Machine-learning estimates, not calculations

wurtzite ZnO, complex of an As_Zn substitution and a Cl atom occupying an O site; ML-predicted HSE06; pair binding energy at total charge +4 -1.78 eV
diamond, nearest-neighbour configuration of the F interstitial and Be at a site normally held by C; ML-estimated HSE06; neutral binding energy 3.58 eV